These calculated values have been blurred a little, so none is exact

Task: estimate the approximate r2SCAN result for Sb migration by the vacancy mechanism in SiC (F-43m) (3C, on Si's site, paired with a vacancy of Si, charge +1, unpaired electrons: 2).
Answer: migration barrier (in all three dimensions) 6.44 eV

Q: What does approximate r2SCAN give for interstitial Co atoms, q = +2 in SrTiO3 (tetragonal, unpaired electrons: 1) (remark: The search reached its limit of time before it had tried every likely hop, so a lower path is likelier than usual; If the spin changes on the way, to 3 unpaired electrons, the barrier in r2SCAN could be as low as 1.56 eV; If the spin changes on the way, to 3 unpaired electrons, the barrier in HSE06 could be as low as 1.48 eV)?
A: The diffusion barrier (in all three dimensions) is 2.04 eV.

Task: estimate the approximate r2SCAN result for vacancy-mediated Mg_Ga (V_Ga partner) in charge state -4 in zinc-blende GaAs (remark: The guest and the vacancy have formal charges of one sign, so they may repel, and be kept together only by the definition; In r2SCAN a form with the empty site further from the guest, or the host further rearranged, lies up to 0.2 eV below the lowest compact form; The r2SCAN search in 216 sites also met a path whose top is at only about 1.8 eV).
Answer: rate-limiting migration barrier (in all three dimensions) 2.6 eV

Task: estimate the approximate r2SCAN result for interstitial Cl carrying total charge -1 in TiO2 (rutile) (remark: r2SCAN's barrier changed by +0.42 eV from the smaller supercell to the larger, so it may not be converged in the cell's size; In r2SCAN another form that isn't compact lies up to 0.5 eV below the one that the barrier counts from).
Answer: migration barrier (in all three dimensions) 1.02 eV

Task: estimate the approximate r2SCAN result for the +1 state of Ag on interstitial sites in zinc-blende GaP.
Answer: rate-limiting migration barrier (in all three dimensions) 0.69 eV

Q: What does approximate r2SCAN give for Mg substituting Cu and migrating via a Cu vacancy in fcc Cu?
A: The migration energy (in all three dimensions) is 0.61 eV.

Q: What does approximate r2SCAN give for Ru(i) carrying total charge 0 in ZnSe (F-43m) (zinc-blende, unpaired electrons: 2)?
A: The diffusion barrier (in all three dimensions) is 0.51 eV.

Task: estimate the approximate HSE06 result for molybdenum migration by the interstitial mechanism in YF3 (Pnma) (orthorhombic, charge +2, unpaired electrons: 2).
Answer: migration barrier (along [0 1 0]) 1.66 eV

Task: estimate the approximate r2SCAN result for interstitial C atoms [-2] in Y2O3 (Ia-3) (bixbyite).
Answer: kinetic barrier to long-range diffusion (along [0 1 0]) 1.76 eV

Task: estimate the approximate r2SCAN result for Ni atom at an interstitial site in charge state 0 in MgO (Fm-3m) (rock-salt).
Answer: kinetic barrier to long-range diffusion (in all three dimensions) 0.62 eV

Task: estimate the approximate r2SCAN result for interstitial P atoms [-1] in BeO (wurtzite).
Answer: migration barrier (in all three dimensions) 1.34 eV

Task: estimate the approximate HSE06 result for the La interstitial [+3] in C (diamond-cubic) (remark: In r2SCAN, with 2 unpaired electrons, a form that isn't compact lies up to 1.6 eV below the one that the barrier counts from).
Answer: energy barrier for diffusion (excluding formation) (in all three dimensions) 2.51 eV

Q: What does approximate r2SCAN give for the +2 state of Ni in interstitial configuration in GaN (wurtzite, unpaired electrons: 2)?
A: The energy barrier for diffusion (excluding formation) (within the (0 0 1) plane) is 1.04 eV.

Q: What does approximate r2SCAN give for the F_O-V_O pair in charge state +3 in LaAlO3 (R-3c) (rhombohedral) (remark: The guest and the vacancy have formal charges of one sign, so they may repel, and be kept together only by the definition)?
A: The activation energy for migration (in all three dimensions) is 1.07 eV.

Q: What does approximate r2SCAN give for S on the O site paired with a O vacancy with charge 0 in GeO2 (P42/mnm) (rutile)?
A: The long-range migration barrier (in all three dimensions) is 3.93 eV.

Q: What does approximate HSE06 give for N(O) diffusing via V(O) [-1] in SnO (P4/nmm) (tetragonal) (remark: In r2SCAN, at the highest saddle, a mostly filled level lies 0.15 eV above the host's conduction edge, so with that method's gap the defect may not hold this charge there)?
A: The migration barrier (within the (0 0 1) plane) is 2 eV.

Q: What does approximate r2SCAN give for interstitial Sn atoms in charge state +2 in Cu2O (Pn-3m) (cuprite)?
A: The energy barrier for diffusion (excluding formation) (in all three dimensions) is 1.01 eV.

Q: What does approximate r2SCAN give for O(i) in TiSi2 (Fddd) (C54)?
A: The diffusion barrier (along [1 0 0]) is 0.44 eV.

Task: estimate the approximate r2SCAN result for Pd migration by the interstitial mechanism in Si2N2O (Cmc21) (orthorhombic, charge +1, unpaired electrons: 1).
Answer: migration energy (along [0 0 1]) 0.56 eV

Q: What does approximate r2SCAN give for Y on the In site paired with a In vacancy, q = -3 in bixbyite In2O3?
A: The migration barrier (in all three dimensions) is 2.31 eV.

Task: estimate the approximate r2SCAN result for N in interstitial configuration carrying total charge +3 in HfO2 (monoclinic).
Answer: migration barrier (within the (1 0 0) plane) 1.67 eV

Q: What does approximate r2SCAN give for Sn on interstitial sites with charge +4 in ZrSiO4 (I41/amd) (zircon-type) (remark: In r2SCAN a form with the displaced host atom further from the guest, or the host further rearranged, lies up to 0.6 eV below the lowest compact form)?
A: The diffusion barrier (along [0 0 1]) is 0.31 eV.

Task: estimate the approximate r2SCAN result for Ga(Ca) diffusing via V(Ca), q = -1 in fluorite CaF2.
Answer: diffusion barrier (in all three dimensions) 1.54 eV

Task: estimate the approximate DFT (r2SCAN) result for vanadium interstitial migration in zinc-blende ZnS (F-43m) (+2 charge state, unpaired electrons: 3) (remark: By the program's test, r2SCAN's top is a crossing of two electronic states, and not a smooth saddle).
Answer: migration barrier (in all three dimensions) 1.61 eV